Machine-learning estimates, not calculations

surrogate r2SCAN+rVV10 predicts that TiW(100) (Fd-3m) [bcc (100)] on top of HfRu(110) (Pm-3m) has a work per unit area to separate the interface into two free surfaces of 4.2 J m⁻².